Machine-learning estimates, not calculations

According to ML-r2SCAN+rVV10, tetragonal MoO₂ (100) on top of trigonal BaZnO₂ (0001) (remark: this method failed a lab check: work of separation) has a work of interfacial separation of 1.04 J m⁻². According to ML-r2SCAN+rVV10, tetragonal TaP (103) on top of orthorhombic MoP₂ (010) has a work of interfacial separation of 1.7 J m⁻².